Machine-learning estimates, not calculations

| Compound | Functional | Interfacial work of separation [J m-2] |
|---|---|---|
| R-3m PtCoO2(01-12) on Pm-3m NbO(110) | estimated r²SCAN+rVV10 | 2.5 |
| P2<sub>1</sub>/c La<sub>2</sub>SiO<sub>5</sub>(100) with a Pnma Cd<sub>2</sub>GeAs<sub>4</sub>(001) overlayer | estimated r²SCAN+rVV10 | 0.55 |